{"compound": "S-Sb-Te glass (41 at.% Sb and 12 at.% Te, balance S)", "method": "ML-r2SCAN+rVV10", "remark": "a learned potential made the glass", "density [g/cm³]": 4.5}
{"compound": "indium germanium gallium oxide glass (Ge/(In+Ge+Ga) = 0.28, Ga/(In+Ge+Ga) = 0.16)", "method": "ML-r2SCAN+rVV10", "remark": "a learned potential made the glass", "density [g/cm³]": 6.0}
{"compound": "lanthanum silicon aluminum phosphorus oxide glass (Si/(La+Si+Al+P) = 0.32, Al/(La+Si+Al+P) = 0.2, P/(La+Si+Al+P) = 0.09)", "method": "ML-r2SCAN+rVV10", "remark": "a learned potential made the glass", "density [g/cm³]": 4.3}
{"compound": "yttrium hafnium titanium oxide glass (Hf/(Y+Hf+Ti) = 0.18, Ti/(Y+Hf+Ti) = 0.08)", "method": "ML-r2SCAN+rVV10", "remark": "a learned potential made the glass", "density [g/cm³]": 5.9}
{"compound": "amorphous Sn71Al15As14 oxide", "method": "ML-r2SCAN+rVV10", "remark": "a learned potential made the glass", "density [g/cm³]": 5.9}
{"compound": "Se-Sn glass (18 at.% Sn, balance Se)", "method": "ML-r2SCAN+rVV10", "remark": "a learned potential made the glass", "density [g/cm³]": 4.6}
{"compound": "Au-Se-Ge glass (28 at.% Se and 18 at.% Ge, balance Au)", "method": "ML-r2SCAN+rVV10", "remark": "a learned potential made the glass", "density [g/cm³]": 10.8}
{"compound": "amorphous N62Na24P14 oxide", "method": "ML-r2SCAN+rVV10", "remark": "a learned potential made the glass", "density [g/cm³]": 3.1}
{"compound": "amorphous P37Si34Sc29 oxide", "method": "ML-r2SCAN+rVV10", "remark": "a learned potential made the glass", "density [g/cm³]": 2.7}
{"compound": "zirconium lanthanum silicon oxide glass (La/(Zr+La+Si) = 0.42, Si/(Zr+La+Si) = 0.09)", "method": "ML-r2SCAN+rVV10", "remark": "a learned potential made the glass", "density [g/cm³]": 5.6}
{"compound": "Y-Bi-O glass (cation ratio Y:Bi = 69:31)", "method": "ML-r2SCAN+rVV10", "remark": "a learned potential made the glass", "density [g/cm³]": 6.4}
{"compound": "B-Bi-La-O glass (cation ratio B:Bi:La = 68:22:10)", "method": "ML-r2SCAN+rVV10", "remark": "a learned potential made the glass", "density [g/cm³]": 4.8}
{"compound": "glassy Fe-B-W-Ti (16 at.% B, 13 at.% W and 11 at.% Ti, balance Fe)", "method": "ML-r2SCAN meta-GGA", "remark": "a learned potential made the glass", "density [g/cm³]": 9.0}
{"compound": "silicon barium phosphorus oxide glass (Ba/(Si+Ba+P) = 0.17, P/(Si+Ba+P) = 0.08)", "method": "ML-r2SCAN+rVV10", "remark": "a learned potential made the glass", "density [g/cm³]": 2.9}
{"compound": "S-Ba glass (28 at.% Ba, balance S)", "method": "ML-r2SCAN+rVV10", "remark": "a learned potential made the glass", "density [g/cm³]": 4.0}
{"compound": "amorphous Ni93Y7 oxynitride with 27% N", "method": "ML-r2SCAN+rVV10", "remark": "a learned potential made the glass", "density [g/cm³]": 5.9}
{"compound": "indium silicon zinc oxide glass (Si/(In+Si+Zn) = 0.33, Zn/(In+Si+Zn) = 0.2)", "method": "ML-r2SCAN+rVV10", "remark": "a learned potential made the glass", "density [g/cm³]": 5.1}
{"compound": "Se-Ge-Te glass (26 at.% Ge and 23 at.% Te, balance Se)", "method": "ML-r2SCAN+rVV10", "remark": "a learned potential made the glass", "density [g/cm³]": 4.5}
{"compound": "amorphous Si64Al26Zr10 oxynitride with 24% N", "method": "ML-r2SCAN+rVV10", "remark": "a learned potential made the glass", "density [g/cm³]": 3.0}
{"compound": "amorphous Ga57Se43 oxide", "method": "ML-r2SCAN+rVV10", "remark": "a learned potential made the glass", "density [g/cm³]": 4.4}
{"compound": "silicon aluminum calcium oxide glass (Al/(Si+Al+Ca) = 0.21, Ca/(Si+Al+Ca) = 0.08)", "method": "ML-r2SCAN+rVV10", "remark": "a learned potential made the glass", "density [g/cm³]": 2.4}
{"compound": "magnesium yttrium oxide glass (Mg0.81Y0.19O1.095)", "method": "ML-r2SCAN+rVV10", "remark": "a learned potential made the glass", "density [g/cm³]": 3.5}
{"compound": "silicon aluminum lanthanum oxide glass (Al/(Si+Al+La) = 0.37, La/(Si+Al+La) = 0.14)", "method": "ML-r2SCAN+rVV10", "remark": "a learned potential made the glass", "density [g/cm³]": 3.2}
{"compound": "amorphous La71Si22Bi7 oxynitride with 31% N", "method": "ML-r2SCAN+rVV10", "remark": "a learned potential made the glass", "density [g/cm³]": 5.9}